| crystal | symmetry | functional | spin polarisation of current [%] |
|---|---|---|---|
| Ir3RhSc6 | #187 | ML-r2SCAN | 1 |
| B2HfRu4 | #136 | ML-r2SCAN | 6 |
| CoIrTa2VW | #156 | ML-r2SCAN | -2 |
| CuFe6Pt2Si3 | #166 | ML-r2SCAN | 67 |
| CaNi4Sn | #216 | ML-r2SCAN | 2 |
| Ag2Co3Cu5Zr7 | #63 | ML-r2SCAN | 5 |
| Fe8ZnZr3 | #160 | ML-r2SCAN | 37 |
| WMo2NiB3 | Cmcm | ML-r2SCAN | -8 |
| C2Ni | #58 | ML-r2SCAN | 21 |
| BaCo4CrRb | #11 | ML-r2SCAN+rVV10 | 27 |
| Ir2La7Ru7Si15Sn | #11 | ML-r2SCAN | 8 |
| Nb6Ni2O7RuZn | #12 | ML-r2SCAN | -10 |